Output of a DFT surrogate for known or invented materials:

Calculations on Zn3Ru12Cu in No. 123 with ML-DFT-r2SCAN yield a reflectance (633 nm) of 73.8 %. Calculations on PdNi8In11Ca4Ba2 in No. 164 with ML-DFT-r2SCAN yield a reflectance (633 nm) of 57.0 %. With ML-DFT-r2SCAN, we obtain for ZrSrGe3 in No. 63 a reflectance (633 nm) of 48.8 %. With ML-DFT-r2SCAN, we obtain for Ba3Y4Sn4 in Immm a reflectance (633 nm) of 44.2 %. With ML-DFT-r2SCAN, we obtain for Pt2VTi in No. 123 a reflectance (633 nm) of 61.0 %. Calculations on Al2NiYb in No. 31 with ML-DFT-r2SCAN yield a reflectance (633 nm) of 54.8 %. Calculations on HfTiSnBi in P-3m1 with ML-DFT-r2SCAN yield a reflectance (633 nm) of 49.3 %. With ML-DFT-r2SCAN, we obtain for Ga9Co3Ca2 in No. 15 a reflectance (633 nm) of 52.6 %. With ML-r²SCAN+rVV10, we obtain for ScSe3 in Cmcm a reflectance (633 nm) of 66.7 %. With ML-DFT-r2SCAN, we obtain for WTi8Zr3 in No. 156 a reflectance (633 nm) of 59.6 %. Calculations on PdCu3Zn2 in No. 194 with ML-DFT-r2SCAN yield a reflectance (633 nm) of 72.2 %. Calculations on YGaSi2PdAu3 in No. 8 with ML-DFT-r2SCAN yield a reflectance (633 nm) of 52.7 %. Calculations on PdAg2Ba in No. 225 with ML-DFT-r2SCAN yield a reflectance (633 nm) of 47.8 %. Calculations on ZnAgPdCa in No. 160 with ML-DFT-r2SCAN yield a reflectance (633 nm) of 74.8 %. With ML-DFT-r2SCAN, we obtain for AuMoSn8MgC in No. 8 a reflectance (633 nm) of 61.4 %. Calculations on Ga6AlTa2Sc3 in No. 123 with ML-DFT-r2SCAN yield a reflectance (633 nm) of 52.7 %. Calculations on AgScSi11 in No. 139 with ML-DFT-r2SCAN yield a reflectance (633 nm) of 51.7 %. With ML-DFT-r2SCAN, we obtain for Au2Pd6Ce9La4Ba3 in No. 156 a reflectance (633 nm) of 59.1 %. With ML-DFT-r2SCAN, we obtain for AlCr2P in No. 123 a reflectance (633 nm) of 51.1 %. With ML-DFT-r2SCAN, we obtain for Pt2RhNi in No. 166 a reflectance (633 nm) of 75.0 %. With ML-DFT-r2SCAN, we obtain for La4Si5Ge2 in No. 69 a reflectance (633 nm) of 58.9 %. With ML-DFT-r2SCAN, we obtain for RhMoZr2 in No. 225 a reflectance (633 nm) of 57.0 %. With ML-DFT-r2SCAN, we obtain for Si5AuMn4 in No. 123 a reflectance (633 nm) of 51.3 %. With ML-DFT-r2SCAN, we obtain for ordered Pt3Al0.5Ga0.5 in No. 62 a reflectance (633 nm) of 60.3 %.